Within ML-r2SCAN meta-GGA, La4Ti2O7Se3 (I41/amd) (remark: without LO-TO splitting) is found to have a top optical phonon of 821 cm⁻¹.
Co2AgRhO5 (R-3m) was studied in ML-r2SCAN meta-GGA (remark: without LO-TO splitting), where its top optical phonon equals 674 cm⁻¹.
Within ML-r2SCAN meta-GGA, H2Si2C2O (P-3m1) (remark: without LO-TO splitting) is found to have a top optical phonon of 2753 cm⁻¹.
Within ML-r2SCAN+rVV10, Cs3TeSe (P-6) (remark: without LO-TO splitting) is found to have a top optical phonon of 160 cm⁻¹.